Properties predicted by machine learning for known or invented materials (not calculations):

With ML-r2SCAN meta-GGA, we obtain for Ti45Ca27La23Si5 amorphous alloy (remark: a learned potential made the glass) an energy of formation from the elements of 0.2 eV atom⁻¹.

With ML-r2SCAN+rVV10, we obtain for amorphous 76.5ZrO2-15.4Nb2O5-8La2O3 (mol%) (remark: a learned potential made the glass) an energy of formation from the elements of -3.5 eV atom⁻¹.

Calculations on a-As10P4Se86 with ML-r2SCAN+rVV10 (remark: a learned potential made the glass) yield an energy of formation from the elements of 0.1 eV atom⁻¹.

With ML-r2SCAN+rVV10, we obtain for amorphous 69Ta2O5-19Bi2O3-12La2O3 (mol%) (remark: a learned potential made the glass) an energy of formation from the elements of -2.9 eV atom⁻¹.

With ML-r2SCAN meta-GGA, we obtain for Fe68Y17Si15 amorphous alloy (remark: a learned potential made the glass) an energy of formation from the elements of -0.1 eV atom⁻¹.

With ML-r2SCAN+rVV10, we obtain for a-Zr0.82Hf0.18O1.063N0.624 (remark: a learned potential made the glass) an energy of formation from the elements of -2.9 eV atom⁻¹.

Calculations on amorphous 50.4Al2O3-33.6GeO2-9.6Y2O3-6.4TiO2 (mol%) with ML-r2SCAN+rVV10 (remark: a learned potential made the glass) yield an energy of formation from the elements of -3.0 eV atom⁻¹.

Calculations on a-Ca₃₅.₇Sr₉.₉Si₄O₄₄.₄N₆.₁ with ML-r2SCAN+rVV10 (remark: a learned potential made the glass) yield an energy of formation from the elements of -2.8 eV atom⁻¹.